ML estimates:

formula, functional, result
tetragonal WO3 (001)/cubic AlP (100) heterojunction, ML-r2SCAN+rVV10 with HSE06 band edges, valence band discontinuity ΔE_v (positive if higher in WO3) -1.89 eV
layered LiNbO2 (0001)/monoclinic Zn2V2O7 (110) heterojunction, ML-r2SCAN+rVV10 with HSE06 band edges, valence band discontinuity ΔE_v (positive if higher in LiNbO2) 3.14 eV
SiC (111)B [F-43m]/hexagonal WSe2 (0001) heterojunction, ML-r2SCAN+rVV10 with HSE06 band edges, valence band discontinuity ΔE_v (positive if higher in SiC) -0.21 eV
"rhombohedral Ba3W2O9 (11-20)/cubic Si (110) heterojunction, fit 3", ML-r2SCAN+rVV10 with HSE06 band edges, valence band discontinuity ΔE_v (positive if higher in Ba3W2O9) -2.58 eV
B1 LiF (100)/defect chalcopyrite ZnIn2Te4 (100) heterojunction, ML-r2SCAN+rVV10 with HSE06 band edges, valence band discontinuity ΔE_v (positive if higher in LiF) -3.40 eV
"F-43m GaSb(110) on F-43m GaAs(100), fit 2", ML-r2SCAN+rVV10 with HSE06 band edges, valence band discontinuity ΔE_v (positive if higher in GaSb) 0.43 eV
hexagonal BN (0001)/matlockite-type PbBrF (001) heterojunction, ML-r2SCAN+rVV10 with HSE06 band edges, valence band discontinuity ΔE_v (positive if higher in BN) 1.00 eV
"NaCl-type KI (100)/cubic KZnF3 (100) heterojunction, fit 2", ML-r2SCAN+rVV10 with HSE06 band edges, valence band discontinuity ΔE_v (positive if higher in KI) 2.40 eV
"orthorhombic perovskite BaTiO3 (100)/orthorhombic CaSO4 (001) heterojunction, fit 2", ML-r2SCAN+rVV10 with HSE06 band edges, valence band discontinuity ΔE_v (positive if higher in BaTiO3) 1.29 eV
"tetragonal InGaAs2 (112) [zincblende (110)]/half-Heusler NbFeSb (110) heterojunction, fit 2", ML-r2SCAN+rVV10 with HSE06 band edges, valence band discontinuity ΔE_v (positive if higher in InGaAs2) -0.11 eV
trigonal Ge2As2Te5 (0001)/monoclinic Ag2SiS3 (10-1) heterojunction, ML-r2SCAN+rVV10 with HSE06 band edges, valence band discontinuity ΔE_v (positive if higher in Ge2As2Te5) 0.97 eV
I-42d MgGeAs2(001) on Pm-3m CsPbCl3(100), ML-r2SCAN+rVV10 with HSE06 band edges, valence band discontinuity ΔE_v (positive if higher in MgGeAs2) 0.23 eV
cubic SrS (100)/orthorhombic Sr2Sn (001) heterojunction, ML-r2SCAN+rVV10 with HSE06 band edges, valence band discontinuity ΔE_v (positive if higher in SrS) -3.12 eV
tetragonal Cu2CdSiTe4 (001)/tetragonal ZnSnAs2 (110) heterojunction, ML-r2SCAN+rVV10 with HSE06 band edges, valence band discontinuity ΔE_v (positive if higher in Cu2CdSiTe4) 0.17 eV
"orthorhombic PtF4 (100)/hexagonal WSe2 (0001) heterojunction, fit 2", ML-r2SCAN+rVV10 with HSE06 band edges, valence band discontinuity ΔE_v (positive if higher in PtF4) -2.02 eV
Pnma Mg2SiO4(010) on P42/nmc ZrO2(101), ML-r2SCAN+rVV10 with HSE06 band edges, valence band discontinuity ΔE_v (positive if higher in Mg2SiO4) -0.13 eV